Read every value below as a machine-learned estimate of what the stated method would give, not as a calculation or measurement. Some random noise has been added.

If ML-HSE06 is used for F substituting for S directly beside a single Cr adatom in monolayer WS2, the resulting neutral complex binding energy is 3.2 eV.
The table lists the ML-r2SCAN interfacial segregation energy for a substitutional Bi atom at the interface that SiGe(110) forms with Hf4CuSi4 (relaxed from COD 7213544) (remark: an idealized interface) as about -1.47 eV.
Next is an extra Na atom between lattice sites captured by the Ti vacancy in tetragonal SrTiO3, where ML-HSE06 puts the association energy (energy released on pairing, with all species neutral) at about 6.4 eV.
We consider the nearest-neighbour pair of one vanadium atom in an interstitial position and interstitial Fe in SnO2 (P42/mnm), for which the ML-HSE06 neutral-pair binding energy is 0.2 eV.
For the bulk-to-interface transfer energy (dopant energy at the best interface site minus that in the semiconductor) for the As_Ge substitutional defect in the interfacial region of HfSi2 (C49)/Ge(110) (remark: an idealized interface), the ML-r2SCAN value is about -1.66 eV.
For Si containing Be on the Si sublattice and the Ti_i defect as nearest neighbours, we find the ML-HSE06 binding energy (cost of moving the two defects far apart, all species neutral) to be 2.57 eV.
